Task: estimate the ML-DFT (r2SCAN) result for CrNi2Zn3 (P4/mmm).
Answer: maximum local moment m_max 3.14 μB

Q: What does ML-DFT (r2SCAN) give for Au2Pd3Y (P6/mmm)?
A: The Im ε_inter at ħω = 2 eV is 19.4.